These calculated values have been blurred a little, so none is exact

[approximate DFT-HSE06] HfO4Zr (space group Pc, #7), Ta-N pair (Ta_Hf–N_O), ordered arrangement of the alloy atoms: association energy (neutral defects, energy released on pairing) = 3.46 eV
[approximate DFT-HSE06] cubic CaF2, vacancy-La pair (V_F–La_Ca) (remark: the host may rearrange around La_Ca(-1)): association energy (La_Ca′ + V_F′ -> (La_Ca–V_F)′′, energy released on pairing) = 0.09 eV
[approximate DFT-HSE06] alpha-Al2O3 (space group R-3c), Hf on Al's site next to Zr on Al's site: association energy (Hf_Al′ + Zr_Al′ -> (Hf_Al–Zr_Al)′′, energy released on pairing) = 1.57 eV
[approximate DFT-HSE06] 4H-SiC (space group P63mc), Ge on Si's site next to a vacancy of C: association energy (Ge_Si× + V_C× -> (Ge_Si–V_C)×, energy released on pairing) = 0.16 eV
[approximate DFT-HSE06] BN (space group F-43m, #216), vacancy-O pair (V_N–O_N) (remark: O_N–v_N can rearrange into a lower defect; v_N can rearrange into a lower defect): association energy (O_N• + V_N′ -> (O_N–V_N)×, energy released on pairing) = 2.71 eV
[approximate DFT-HSE06] ZB AsGa, Si-Ga pair (Si_As–Ga_As): association energy (neutral defects, energy released on pairing) = 0.36 eV
[approximate DFT-HSE06] zinc blende GaP (space group F-43m, #216), H-N pair (H_i–N_P): association energy (N_P× + H_i• -> (N_P–H_i)•, energy released on pairing) = 0.32 eV
[approximate DFT-HSE06] diamond cubic Si, Sb-S pair (Sb_Si–S_Si): association energy (S_Si× + Sb_Si• -> (S_Si–Sb_Si)•, energy released on pairing) = 0.82 eV
[approximate DFT-HSE06] wurtzite AlN (space group P63mc), C on N's site next to Li on Al's site (remark: C_N–Li_Al(+5) can rearrange into a lower defect; C_N–Li_Al(+5) may not be converged; C_N–Li_Al can rearrange into a lower defect; C_N(+5) may not be converged): association energy (E_F at the VBM, energy released on pairing) = 5.37 eV
[approximate DFT-HSE06] HfO2 (space group Pca21, #29), Zr-Al pair (Zr_Hf–Al_Hf) (remark: the host may rearrange around Al_Hf–Zr_Hf(+2); the host may rearrange around Al_Hf(+1)): association energy (Al_Hf• + Zr_Hf× + h⁺ -> (Al_Hf–Zr_Hf)••, energy released on pairing) = 0.37 eV
[approximate DFT-HSE06] zinc-blende InP (space group F-43m), C on P's site next to Cd on In's site (remark: C_P–Cd_In(+2) can rearrange into a lower defect; the host may rearrange around C_P–Cd_In(+2); C_P–Cd_In can rearrange into a lower defect): association energy (E_F at the VBM, energy released on pairing) = 0.07 eV
[approximate DFT-HSE06] wurtzite GaN (space group P63mc, #186), H-Mn pair (H_i–Mn_Ga): association energy (Mn_Ga′ + H_i• -> (Mn_Ga–H_i)×, energy released on pairing) = 1.24 eV
[approximate DFT-HSE06] zircon-type HfO4Si, oxygen divacancy (V_O–V_O): association energy (V_O× + V_O• -> (V_O–V_O)•, energy released on pairing) = 1.13 eV
[approximate DFT-HSE06] CuAu-I ordered InGaAs2 (space group P-4m2), Si on In's site next to Zn on Ga's site, an ordered alloy: association energy (E_F at midgap, energy released on pairing) = 0.26 eV